Properties predicted by machine learning

With ML-r2SCAN+rVV10 shifted to the HSE06 gap, we obtain for C2H7BrO2Se (P21/c) a Abbe number of 33.3. Calculations on Li3Ge2Rh3O10 (Pnnm, no. 58) with ML-r2SCAN shifted to the HSE06 gap yield a Abbe number of 20.1. With ML-r2SCAN+rVV10 shifted to the HSE06 gap, we obtain for C4H5AgCd4Pd2 (P-1) a Abbe number of 8.3. With ML-r2SCAN+rVV10 shifted to the HSE06 gap, we obtain for Rb3TlF6 (P21/c) a Abbe number of 60.9. Calculations on C12H10Ag2O6P2 (C2/c) with ML-r2SCAN+rVV10 shifted to the HSE06 gap yield a Abbe number of 21.7. With ML-r2SCAN+rVV10 shifted to the HSE06 gap, we obtain for NH4TlGe2Cl6 (P21) a Abbe number of 21.4. Calculations on Cs3AuTe2 (R-3c) with ML-r2SCAN+rVV10 shifted to the HSE06 gap yield a Abbe number of 10.3. With ML-r2SCAN+U shifted to the HSE06 gap, we obtain for CrCaBaF7 (P2_1/c, no. 14) a Abbe number of 85.